Machine-learning estimates, not calculations

{"compound": "tetragonal TiAl(101) on top of trigonal SrMg2Sb2(0001)", "method": "ML-r²SCAN+rVV10", "remark": "this method failed a lab check: work of separation", "interface separation energy [J/m^2]": 1.34}
{"compound": "Pm-3m NiAl(111) on P63/mmc Ti2AlN(0001)", "method": "ML-r²SCAN+rVV10", "interface separation energy [J/m^2]": 4.63}